# Predictions of a model fitted to DFT for real and hypothetical materials (not calculations)

ML-DFT-r2SCAN gives the (021) facet of BaY2O4 (Cmcm) a specific surface energy of 1.01 J m-2.
ML-HSE06 + spin-orbit coupling gives InAsP (P fraction 0.0625)/Al0.5Ga0.5As0.4375Sb0.5625 grown on GaSb(001) (remark: this method failed a lab check) a conduction band lineup (Al0.5Ga0.5As0.4375Sb0.5625 measured from InAs0.9375P0.0625) of 0.96 eV.
ML-DFT-HSE06 predicts that substitutional zirconium on the yttrium site in YAl3(BO3)4 (R32) (remark: further charges may be stable) has a (0/1-) acceptor level above the valence band of 6.52 eV.
ML-r²SCAN+rVV10 predicts that Te0.48Ge0.35Sn0.17 glass (remark: a learned potential made the glass) has a mass density ρm of 5.72 g cm⁻³.
ML-r²SCAN+rVV10 gives the (11-20) facet of Li2HoYTe4 (P3m1) (remark: 4f levels left out) an IP of 5.21 eV.
ML-DFT-r2SCAN gives KNaAgPSe4 (I-4) a predicted band-gap energy of 1.37 eV.
ML-r²SCAN+rVV10 with HSE06 band edges gives P4/nmm ZrSiSe(001) on F-43m SiC(110) (remark: this method failed a lab check) an electron barrier height of 0.53 eV.
ML-r²SCAN with HSE06 band edges gives CaPb3 on H-terminated diamond(111) (remark: this method failed a lab check) an electron barrier height of 4.50 eV.
ML-DFT-r2SCAN gives Hg4TiSn3Si12O36 (P312) a bulk modulus of 122 GPa.
an ML model of a learned potential gives amorphous As40Sb19S41 a ρ_mass of 3.92 g cm⁻³.
ML-DFT-r2SCAN predicts that Ca3Nb2O8 (C2/m) has a conduction-band effective mass of 2.19 m_e.
ML-r²SCAN+rVV10 with HSE06 band edges gives a hexagonal Ru (10-10) contact on orthorhombic Ba2PdF6 (111) (remark: this method failed a lab check) an electron barrier height of 1.44 eV.
ML-r²SCAN+rVV10 gives amorphous Sb19Ge14Se67 (remark: a learned potential made the glass) a formation energy per atom of -0.17 eV per atom.
ML-r²SCAN+rVV10 predicts that amorphous Si59Na22Hf12Ca7 oxide (remark: a learned potential made the glass) has a Young's modulus of 65 GPa.
ML-DFT-r2SCAN predicts that TiTa5Co2 (P-4m2) has a ΔHf of -0.10 eV per atom.
ML-r²SCAN with HSE06 band edges gives substitutional iron on the gallium site in GaN (F-43m) (in the growth limit that most favours this defect) (remark: further charges may be stable) a defect formation enthalpy with the Fermi energy at midgap of 1.37 eV.